Estimated by a model fitted to DFT

* Pd(111) (Fm-3m)/NiS(02-21) (R3m): ML-r2SCAN+rVV10 work of separation per unit area 2.5 J/m2
* TiC(100) (Fm-3m)/YGa2(0001) (P6/mmm): ML-r2SCAN+rVV10 work of separation per unit area 2.3 J/m2
* P63/mmc V2AlC(0001) on P6/mmm VB2(10-11): ML-r2SCAN+rVV10 work of separation per unit area 5.2 J/m2
* Ta(110) (Im-3m)/NiO(100) (Fm-3m): ML-r2SCAN+rVV10 (remark: this method failed a lab check: work of separation) work of separation per unit area 1.5 J/m2
* Ge2ON2(100) (Cmc21)/ScAl3N4(010) (Cm) [wurtzite (11-20)]: ML-r2SCAN+rVV10 work of separation per unit area 3.1 J/m2
* Na(110) (Im-3m)/PtSi(100) (Pnma): ML-r2SCAN+rVV10 work of separation per unit area 1.7 J/m2
* P4/mmm CoPt(001) on I4/mcm Ta2B(101): ML-r2SCAN+rVV10 work of separation per unit area 4.7 J/m2
* Im-3m Nb(110) on Pm-3m RbCaF3(100): ML-r2SCAN+rVV10 (remark: this method failed a lab check: work of separation) work of separation per unit area 0.7 J/m2
* SrH2(100) (Pnma)/WO3(001) (P4/nmm): ML-r2SCAN+rVV10 work of separation per unit area 1.1 J/m2
* Ag(001)/spinel-type ZnGa2O4(001) interface: ML-r2SCAN+rVV10 (remark: this method failed a lab check: a work of adhesion's change between two substrates) interface separation energy 1.1 J/m2
* AuSn(10-11) (P63/mmc)/HfTe2(0001) (P-3m1): ML-r2SCAN+rVV10 work of separation per unit area 0.6 J/m2
* Fm-3m Pt(110) on I4/mmm K2HgO2(001): ML-r2SCAN+rVV10 (remark: this method failed a lab check: work of separation) work of separation per unit area 0.6 J/m2